A fitted model's guesses (not simulated directly).

ML-r²SCAN run on RhAsP (space group P4212) finished: G = 100 GPa
ML-r²SCAN run on Ba₆Mn₉Fe₂NiPd₃ (space group P4/mmm) finished: bare plasma frequency ωpl = 1.74 eV